Estimated by a model fitted to DFT

With ML-r2SCAN+rVV10, we obtain for P-31m InSiTe3(0001) on P-3m1 ZrS2(0001) a work of separation W_sep of 0.24 J m-2. Calculations on BaNiO3(10-10) covered by trigonal SiO2(10-10) with ML-r2SCAN+rVV10 yield a work of separation W_sep of 2.38 J m-2. With ML-r2SCAN+rVV10, we obtain for NiSb(10-11) covered by Zr(10-11) a work of separation W_sep of 3.76 J m-2. Calculations on YCu5(10-10) covered by Mo3Ga(110) with ML-r2SCAN+rVV10 yield a work of separation W_sep of 3.66 J m-2. Calculations on TiN(100) covered by TiSi2(010) (Fddd) with ML-r2SCAN+rVV10 yield a work of separation W_sep of 1.41 J m-2. Calculations on P63/mmc Ti3SiC2(0001) on P63/mmc Cr2AlC(0001) with ML-r2SCAN+rVV10 yield a work of separation W_sep of 4.79 J m-2. With ML-r2SCAN+rVV10, we obtain for Pm-3m CoAl(100) on Pm-3m FeCo(110) a work of separation W_sep of 4.64 J m-2. Calculations on the Zn(0001)/Zr-terminated orthorhombic perovskite-structured CaZrO3(010) interface with ML-r2SCAN+rVV10 (remark: this method failed a lab check: a work of adhesion's change between two substrates) yield a work of separation W_sep of 0.81 J m-2. Calculations on SnS2(0001) covered by Zr(0001) with ML-r2SCAN+rVV10 (remark: this method failed a lab check: work of separation) yield a work of separation W_sep of 3.41 J m-2. Calculations on PtSi(011) covered by Pb(111) with ML-r2SCAN+rVV10 yield a work of separation W_sep of 1.46 J m-2. Calculations on Li3NbO4(110) covered by Cu(110) with ML-r2SCAN+rVV10 (remark: this method failed a lab check: work of separation) yield a work of separation W_sep of 0.9 J m-2. Calculations on the TiN(001)/berlinite-structured AlPO4(10−12) interface with ML-r2SCAN+rVV10 (remark: this method failed a lab check: a work of adhesion's change between two substrates) yield a work of separation W_sep of 0.69 J m-2. Calculations on TaRuSb(110) covered by YAg(100) with ML-r2SCAN+rVV10 (remark: this method failed a lab check: work of separation) yield a work of separation W_sep of 3.19 J m-2. Calculations on the Ti(0001)/rock salt-structured TiN(001) interface with ML-r2SCAN+rVV10 (remark: this method has passed no lab check, and failed one on pairs that react) yield a work of separation W_sep of 3.16 J m-2. With ML-r2SCAN+rVV10, we obtain for Fm-3m HgPo(110) on I4/mcm Ta2B(101) a work of separation W_sep of 2.69 J m-2. With ML-r2SCAN+rVV10, we obtain for RbTbS2(10-14) covered by PbCl2(101) a work of separation W_sep of 0.49 J m-2. With ML-r2SCAN+rVV10, we obtain for Ge(110) covered by Rh(110) (remark: this method failed a lab check: work of separation) a work of separation W_sep of 3.97 J m-2. With ML-r2SCAN+rVV10, we obtain for Ru2Si(100) covered by CoPt(001) a work of separation W_sep of 4.32 J m-2. Calculations on GaF3(01-12) covered by InBO3(10-11) with ML-r2SCAN+rVV10 yield a work of separation W_sep of 1.04 J m-2. Calculations on KYS2(0001) covered by SmRh(100) with ML-r2SCAN+rVV10 (remark: this method failed a lab check: work of separation) yield a work of separation W_sep of 0.78 J m-2. Calculations on Cu3Al(100) covered by TaSb2(10-1) with ML-r2SCAN+rVV10 yield a work of separation W_sep of 1.47 J m-2. Calculations on PbO(100) covered by Nb(110) with ML-r2SCAN+rVV10 (remark: this method failed a lab check: work of separation) yield a work of separation W_sep of 0.9 J m-2. Calculations on Te3SeO8(001) covered by AgI(110) with ML-r2SCAN+rVV10 yield a work of separation W_sep of 0.25 J m-2. With ML-r2SCAN+rVV10, we obtain for I4/mcm Co2B(211) on I-42d CuInSe2(101) (remark: this method failed a lab check: work of separation) a work of separation W_sep of 1.6 J m-2.